Estimated by a model fitted to DFT

## TaO₂ (100) grown on Sb₂Te₃ (0001)
ML-estimated r²SCAN+rVV10 results
remark: this method failed a lab check: work of separation
work of separation: 0.25 J/m²

## K₂PdCl₆ (110) grown on RbCl (100)
ML-estimated r²SCAN+rVV10 results
work of separation: 0.17 J/m²

## Ni(111) on CoSi(110) (FeSi structure)
ML-estimated r²SCAN+rVV10 results
remark: this method has passed no lab check, and failed one on pairs that react
work of separation: 3.9 J/m²

## BaNb₄O₆ (001) grown on SrO (100)
ML-estimated r²SCAN+rVV10 results
remark: this method failed a lab check: work of separation
work of separation: 1.07 J/m²

## PrCd (100) grown on FeNi₃ (110)
ML-estimated r²SCAN+rVV10 results
work of separation: 3.7 J/m²

## PtSi (100) grown on Si (110)
ML-estimated r²SCAN+rVV10 results
remark: this method failed a lab check: work of separation
work of separation: 2.71 J/m²

## Nb₃Pt (110) grown on Ti₃Ge (110)
ML-estimated r²SCAN+rVV10 results
work of separation: 3.92 J/m²

## Ni₂B (110) grown on ZrGeO₄ (001)
ML-estimated r²SCAN+rVV10 results
remark: this method failed a lab check: work of separation
work of separation: 1.51 J/m²